Estimates from a network trained on simulations for possibly hypothetical materials

Compound; Space group; System; Functional; Defect formation energy [eV]
Ca2MgZnNp4; I-4m2; neutral Zn vacancy, Zn-rich; ML-r²SCAN+rVV10; 1.43
ZrPtBi; I4/mmm; neutral Pt vacancy, Pt-rich; ML-r²SCAN; 2.06